# Estimates from a network trained on simulations for known or invented materials (not simulated directly)

We ran ML-DFT-HSE06 on O14H8AgN5 (C2/c) and found that its estimated E_gap is 3.69 eV.